Values estimated by a neural network for possibly hypothetical materials (not calculations)

amorphous Se60W26Co14 oxide | ML-r²SCAN+rVV10 (remark: a learned potential made the glass) | mass density 4.86 g/cm^3